Rough figures, taken from calculations and perturbed at random.

Evaluating the solute energy within In$_{0.5}$Al$_{0.5}$As referenced to that within InP for antimony sitting on arsenic or phosphorus sites where the In$_{0.5}$Al$_{0.5}$As layer meets the underlying InP(001) (at a coverage of 1.43 × 10¹⁴ atoms cm⁻²) with approximate HSE gives about 0.15 eV.
What does approximate r²SCAN give for the band offset VBM(Ge) − VBM(Si) of the interface of germanium grown on (001) silicon? 0.9 eV.
If approximate HSE is used for Ga migration by the interstitial mechanism in YOF (R-3m, rhombohedral, charge +3) (remark: In r2SCAN a form with the displaced host atom further from the guest, or the host further rearranged, lies up to 0.4 eV below the lowest compact form; In r2SCAN the search met a form with two or more host atoms on other elements' sites, 2.1 eV under the path's top), the resulting energy barrier for migration within the (0 0 1) plane is 1.98 eV.
Within approximate HSE, the E$_{mig}$ for 3D diffusion for W diffusing interstitially in zinc-blende ZnS (F-43m, q=0) (remark: The program warned of excitonic_instability at the lowest form or on the highest hop, so an electronic state may not be the lowest; At the highest saddle the closed shell isn't the lowest electronic state; If the spin changes on the way, to 4 unpaired electrons, the barrier in r2SCAN could be as low as 0.61 eV; If the spin changes on the way, to 4 unpaired electrons, the barrier in HSE06 could be as low as 0.64 eV; If the spin changes on the way, to 2 unpaired electrons, the barrier in r2SCAN in the smaller cell could be as low as 0.98 eV) comes to 1.19 eV.
The short answer is that the approximate HSE (3+/+) CTL above the VBM for a pair made of C incorporated on the P sublattice and an In vacancy (CP–VIn) in zinc-blende InP (F-43m) (remark: C_P–v_In(+3) can rearrange into a lower defect; C_P–v_In(+1) can rearrange into a lower defect; C_P–v_In can rearrange into a lower defect) is about -0.3 eV.
For reference, the approximate HSE06+SOC band offset VBM(InP) − VBM(In$_{0.875}$Al$_{0.125}$As) for InP/InAlAs (87.5% In), (001) orientation, at the in-plane lattice constant of InP is about -0.48 eV.
What does approximate r2SCAN with HSE06 band edges give for the p-type Schottky barrier height of the interface between Sr and Ge(110)? -0.27 eV.
Modelling an ilmenite-type CaSnO$_3$(10-14)/SrCN$_2$(01-12) junction with approximate r2SCAN+rVV10 with HSE06 band edges, one finds that the band offset VBM(CaSnO$_3$) − VBM(SrCN$_2$) is -0.82 eV.
The value we adopt for the approximate r²SCAN upper bound on the 3D migration barrier of Au diffusing interstitially in rutile GeO$_2$ (P4$_2$/mnm, q=+1) is about 1.70 eV.
Estimated energy of the highest saddle point for an impurity jump for diffusion of the Nb$_{Cu}$-V$_{Cu}$ complex in fcc Cu (Fm-3m) (approximate r²SCAN): 0.20 eV.
If approximate r²SCAN is used for a pair made of Ta incorporated on the Hf sublattice and a H interstitial defect (Ta$_{Hf}$–H$_{i}$) in HfO$_2$ (Pca2$_1$) (remark: some electrons of Ta_Hf–H_i(-5) may be the host's own), the resulting metastable (4-/5-) CTL above the VBM is about 4.72 eV.
Approximate r²SCAN E$_{mig}$ for 3D diffusion for Br diffusing interstitially in zinc-blende GaSb (F-43m, q=-1) (remark: In r2SCAN, at the highest saddle, a mostly filled level lies 0.26 eV above the host's conduction edge, so with that method's gap the defect may not hold this charge there): about 0.8 eV.
The value we adopt for the approximate r²SCAN lowest energy found at a separation of 3.85 Å relative to the nearest-neighbor pair (charge state +1) of a pair made of Bi at a substitutional site and C at a substitutional site (BiSi–CSi) in Si-I is about 0.10 eV.
Checked the approximate r²SCAN grain boundary segregation free energy for the W host with Ti solute at T = 800 K and got 0.19 eV.
[approximate r2SCAN+rVV10 with HSE06 band edges] The band offset VBM(GaSb) − VBM(SrGd$_2$O$_4$) for a GaSb(110)/SrGd$_2$O$_4$(001) junction (remark: 4f levels left out) is 2.53 eV.
For a system consisting of GaAs/Al0.25Ga0.75P on GaAs0.8125P0.1875(001), the approximate HSE06+SOC band offset VBM(GaAs) − VBM(Al$_{0.25}$Ga$_{0.75}$P) is 0.42 eV.
In approximate HSE, the interface segregation energy with respect to a bulk-like site in GaSb associated with InAs on (001) GaSb with Si substitution for Ga at the interface (at a coverage of 1.33 × 10¹⁴ atoms cm⁻²) is -0.06 eV.
For the interface between ZrAl$_3$ and SiGe(110) (remark: this method failed its lab check), the p-type Schottky barrier height at the approximate r2SCAN with HSE06 band edges level of theory is 0.57 eV.
